Estimated by a model fitted to DFT

{"compound": "antifluorite Na2O(110) on top of tetragonal SnO2(110)", "method": "estimated r2SCAN+rVV10", "work of separation [J/m²]": 1.43}
{"compound": "tetragonal MnGa(001) on top of hexagonal ScB2(0001)", "method": "estimated r2SCAN+rVV10", "work of separation [J/m²]": 5.5}
{"compound": "hexagonal Ru7B3(10-10) on top of hexagonal ScB2(10-11)", "method": "estimated r2SCAN+rVV10", "work of separation [J/m²]": 4.3}
{"compound": "orthorhombic ScGe(111) on top of rhombohedral SrCN2(01-12)", "method": "estimated r2SCAN+rVV10", "remark": "this method failed a lab check: work of separation", "work of separation [J/m²]": 0.76}
{"compound": "P-31m Ta2N(0001) on Pm-3m PrHg(111)", "method": "estimated r2SCAN+rVV10", "work of separation [J/m²]": 3.01}
{"compound": "cubic Fe3O4(100) on top of cubic SrS(100)", "method": "estimated r2SCAN+rVV10", "remark": "this method failed a lab check: work of separation", "work of separation [J/m²]": 0.93}
{"compound": "Fm-3m NiSi2(111) on Pnma SrCaGe(100)", "method": "estimated r2SCAN+rVV10", "remark": "this method failed a lab check: work of separation", "work of separation [J/m²]": 1.21}
{"compound": "cubic MgPd(111) on top of rutile CoF2(100)", "method": "estimated r2SCAN+rVV10", "remark": "this method failed a lab check: work of separation", "work of separation [J/m²]": 1.41}
{"compound": "P63/mmc Ti3Al(0001) on I41/amd Sn(101)", "method": "estimated r2SCAN+rVV10", "work of separation [J/m²]": 2.76}
{"compound": "Im-3m Ta(110) on Cmce Ba2PdF6(100)", "method": "estimated r2SCAN+rVV10", "remark": "this method failed a lab check: work of separation", "work of separation [J/m²]": 1.7}
{"compound": "cubic AlAs(111)B on top of rhombohedral MgAl2Se4(0001)", "method": "estimated r2SCAN+rVV10", "work of separation [J/m²]": 0.4}
{"compound": "Fd-3m HfMo2(110) on Pca21 ZrO2(110)", "method": "estimated r2SCAN+rVV10", "remark": "this method failed a lab check: work of separation", "work of separation [J/m²]": 3.04}